The (10-11) surface plane of ScPdAg (P-62c) was studied in ML-DFT (r2SCAN), where its E<sub>surf</sub> equals 1.3 J/m2.
The (010) surface of Ga3GeH10C10N5 (P-1) was studied in ML-DFT (r2SCAN), where its E<sub>surf</sub> equals 0.1 J/m2.
The (100) surface plane of Mg<sub>2</sub>Ga<sub>12</sub>Sn<sub>2</sub>Pt (P4/mmm) was studied in ML-DFT (r2SCAN), where its E<sub>surf</sub> equals 0.6 J/m2.
The (111) surface plane of PrFeGe<sub>3</sub> (I4mm) was studied in ML-DFT (r2SCAN), where its E<sub>surf</sub> equals 1.1 J/m2.